Machine-learning estimates, not calculations

When the C interstitial and Y at a site normally held by Al on neighbouring sites in wurtzite AlN [P63mc] is calculated with estimated HSE06 (remark: shallow levels aren't counted), the location of ε(+2/+1) above the valence band edge is 1.67 eV.

When N on O's site next to Zn on Si's site in α-quartz SiO2 is calculated with ML-estimated HSE06, the fixed-charge binding energy (q = -1) is 1.82 eV.

We ran ML-estimated HSE06 on interstitial Cu next to interstitial Ga in wurtzite GaN (remark: shallow levels aren't counted) and found that its transition level above valence band (+2/0) is 2.7 eV.

We ran ML-HSE06 on N interstitial carrying total charge 0 in GeO2 (α-quartz) and found that its activation energy for migration is 1.46 eV.

When Na hopping via vacancies in Cu [Fm-3m] (fcc, on Cu's site, paired with a vacancy of Cu) is calculated with surrogate r2SCAN, the activation energy for migration is 0.95 eV.

We ran surrogate r2SCAN on Nb in interstitial configuration, q = +1 in zinc-blende ZnS and found that its migration energy is 1.18 eV.

When the Cu interstitial immediately neighbouring the Mn interstitial in orthorhombic Si2N2O is calculated with ML-predicted HSE06, the fixed-charge binding energy (q = +1) is 0.67 eV.

We ran surrogate HSE06 on a nearest-neighbor pair of an extra, interstitial C atom and a Sn_Hf substitution in m-HfO2 and found that its pair binding energy at total charge -2 is 0.51 eV.

We ran estimated HSE06 on an interstitial Cu atom immediately neighbouring substitutional Si on the C site in 4H-SiC and found that its complex binding energy for total charge +1 is 0.46 eV.

We ran ML-estimated HSE06 on aluminum in place of one zirconium atom paired with copper replacing a zirconium atom in HfZrO4 [Pc] (an ordered alloy) (remark: shallow levels aren't counted) and found that its thermodynamic charge transition level (0/-1) from the valence band is 1.04 eV.

We ran ML-HSE06 on the 1NN complex of Cl at an interstitial site with Sc at a site normally held by Ga in zinc-blende GaP (remark: shallow levels aren't counted) and found that its +1/0 thermodynamic level below the CBM is 1.15 eV.

When a nearest-neighbor pair of an extra, interstitial chromium atom and substitutional tellurium on the oxygen sublattice in alpha-Al2O3 [R-3c] is calculated with ML-estimated HSE06 (remark: shallow levels aren't counted), the +3/+2 charge-state transition energy above the VBM is 1.75 eV.

We ran ML-estimated HSE06 on a vacant O site with O occupying one Zn site as its nearest neighbour in wurtzite ZnO and found that its neutral complex dissociation energy is 2.39 eV.

We ran ML-estimated HSE06 on F on O's site next to interstitial Cu in rock-salt MgO and found that its binding energy (positive if they attract) (F_O(+1) + Cu_i(-1) → F_O–Cu_i(0)) is 1.29 eV.

When the Y_Ge-V_Ge pair with charge +3 in germanium is calculated with ML-r2SCAN, the activation energy for migration is 1.91 eV.

When the nearest-neighbour configuration of the Ni interstitial and one F atom in place of a host O atom in Cu2O [Pn-3m] is calculated with ML-estimated HSE06, the binding energy, neutral complex from neutral partners is 0.87 eV.

When a complex of manganese at a gallium site and a Ta_Ga substitution in In0.5Ga0.5As, with In and Ga in alternate (001) planes (the real alloy is mostly random) is calculated with ML-HSE06 (remark: shallow levels aren't counted), the energy of the +1/0 transition above the valence band top is 0.51 eV.

We ran ML-HSE06 on La substituting for Zr next to an extra, interstitial Na atom in monoclinic ZrO2 and found that its binding energy, neutral complex from neutral partners is 4.73 eV.

We ran ML-estimated HSE06 on K on Ga's site next to Mg on Ga's site in beta-Ga2O3 and found that its energy released by the reaction K_Ga(0) + Mg_Ga(0) → K_Ga–Mg_Ga(0) is 0.93 eV.

When interstitial Cd atoms carrying total charge +2 in YF3 [Pnma] (orthorhombic) is calculated with surrogate r2SCAN, the migration barrier is 1.47 eV.

When the Cl_S-P_S pair in bulk 2H-WS2 is calculated with ML-estimated HSE06, the energy gain upon Cl_S(+1) + P_S(-1) → Cl_S–P_S(0) is 0.56 eV.

We ran surrogate HSE06 on substitutional rhenium on the titanium sublattice next to sulfur in place of one oxygen atom in rutile TiO2 [P42/mnm] and found that its binding energy (positive if they attract) (Re_Ti(0) + S_O(0) → Re_Ti–S_O(0)) is 0.24 eV.

When the nearest-neighbour pair of substitutional Mn on the Mo site and B substituting for Mo in 2H-MoS2 [P63/mmc] is calculated with surrogate HSE06, the pair binding energy at total charge -1 is 0.6 eV.

When Ti substituting for W next to Ti replacing a W atom in bulk 2H-WSe2 is calculated with ML-HSE06 (remark: shallow levels aren't counted), the 0/-1 ionization level above the VBM is 0.1 eV.